Machine-learning estimates, not calculations

Q: What does ML-predicted HSE give for O on Zr's site next to Sc on Zr's site in monoclinic ZrO2 (P21/c)?
A: The complex binding energy for neutral defects (energy released on pairing) is 1.38 eV.

Task: estimate the surrogate HSE result for the (Cuᵢ–Sc_Si) defect complex in hafnon (hafnium silicate).
Answer: complex binding energy for (Sc_Si-Cuᵢ)• from Sc_Si′ + Cuᵢ•• (energy released on pairing) 1.24 eV

Q: What does ML-predicted HSE give for interstitial F next to interstitial Li in monoclinic HfO2 (P21/c)?
A: The complex binding energy for (Fᵢ-Liᵢ)• from Fᵢ× + Liᵢ• (energy released on pairing) is 0.45 eV.

Q: What does estimated HSE give for the (V_O–Zn_Mg) defect complex in magnesium oxide (MgO)?
A: The complex binding energy for (Zn_Mg-V_O)× from Zn_Mg× + V_O× (energy released on pairing) is 0.76 eV.

Task: estimate the surrogate HSE result for F on O's site next to Ta on In's site in InGaZnO4 (P2/m) (an ordered alloy).
Answer: complex binding energy for neutral defects (energy released on pairing) -0.61 eV

Q: What does estimated HSE give for the (Zr_Ca–K_Ca) defect complex in calcium fluoride (CaF₂) (#225)?
A: The complex binding energy for neutral defects (energy released on pairing) is 7.01 eV.

Task: estimate the ML-HSE result for the (V_As–Mn_Ga) defect complex in gallium arsenide (GaAs).
Answer: complex binding energy for (Mn_Ga-V_As)•• from Mn_Ga• + V_As• (energy released on pairing) 0.83 eV

Q: What does estimated HSE give for Pt interstitial migration in beryllium oxide (BeO) (#186) (wurtzite, q = 0)?
A: The migration barrier is 1.14 eV.

Q: What does ML-HSE give for Br on N's site next to interstitial H in wurtzite GaN (P63mc)?
A: The complex binding energy for (Br_N-Hᵢ)• from Br_N•• + Hᵢ′ (energy released on pairing) is 1.65 eV.

Task: estimate the surrogate HSE result for the (Se_O–Hf_In) defect complex in bixbyite indium oxide.
Answer: complex binding energy for neutral defects (energy released on pairing) -0.17 eV

Task: estimate the surrogate HSE result for interstitial vanadium complexed with Si on the Ga site in CuAu-type InGaAs₂ (modeled as an ordered alloy).
Answer: complex binding energy for E_F = E_v + E_g/2 (energy released on pairing) -0.23 eV

Q: What does ML-estimated HSE give for the (V_Sr–Ca_Ti) defect complex in antiferrodistortive strontium titanate?
A: The complex binding energy for (Ca_Ti-V_Sr)′′ from Ca_Ti× + V_Sr′′ (energy released on pairing) is 0.72 eV.

Q: What does ML-predicted HSE give for the (V_N–Hf_B) defect complex in h-boron nitride (remark: shallow levels aren't counted)?
A: The (−/2−) thermodynamic transition level above the valence band edge is 5.51 eV.

Q: What does ML-r²SCAN give for Cd migration by the vacancy mechanism in NiSi (Pnma) (orthorhombic, on Ni's site, paired with a vacancy of Ni)?
A: The migration barrier is 2.46 eV.

Task: estimate the surrogate HSE result for the (Oᵢ–Crᵢ) defect complex in 4H-silicon carbide.
Answer: complex binding energy for (Crᵢ-Oᵢ)• from Crᵢ• + Oᵢ× (energy released on pairing) 1.22 eV

Task: estimate the ML-estimated HSE result for the (Fe_C–Al_C) defect complex in carbon (C) (#227).
Answer: complex binding energy for (Al_C-Fe_C)• from Al_C× + Fe_C• (energy released on pairing) 3.12 eV

Task: estimate the ML-HSE result for As on N's site next to Sc on Al's site in wurtzite AlN (P63mc) (remark: shallow levels aren't counted).
Answer: (4+/3+) thermodynamic transition level above the valence band edge 0.08 eV

Q: What does ML-predicted HSE give for Li on In's site next to interstitial F in zinc-blende InP (F-43m)?
A: The complex binding energy for (Li_In-Fᵢ)′′ from Li_In′ + Fᵢ′ (energy released on pairing) is 0.47 eV.

Q: What does surrogate HSE give for As on Hf's site next to C on O's site in HfZrO4 (Pc) (an ordered alloy) (remark: shallow levels aren't counted)?
A: The (−/3−) thermodynamic transition level above the valence band edge is 4.3 eV.

Q: What does ML-predicted HSE give for the (Crᵢ–As_Si) defect complex in zinc-blende SiGe (modeled as an ordered alloy)?
A: The complex binding energy for (As_Si-Crᵢ)• from As_Si• + Crᵢ× (energy released on pairing) is 0.18 eV.

Q: What does ML-estimated HSE give for Fe interstitial migration in cuprous oxide (Cu₂O) (#224) (cuprite, q = +3)?
A: The migration barrier is 0.64 eV.

Task: estimate the ML-HSE result for Zr interstitial migration in alumina (Al₂O₃) (#12) (θ-phase, q = 0).
Answer: migration barrier 0.64 eV

Q: What does ML-estimated HSE give for the (Ge_Si–Be_Si) defect complex in α-quartz silica?
A: The complex binding energy for (Be_Si-Ge_Si)′ from Be_Si′ + Ge_Si× (energy released on pairing) is 0.15 eV.

Task: estimate the ML-estimated HSE result for the (Feᵢ–N_Si) defect complex in silicon (Si).
Answer: complex binding energy for (N_Si-Feᵢ)• from N_Si× + Feᵢ• (energy released on pairing) 1.02 eV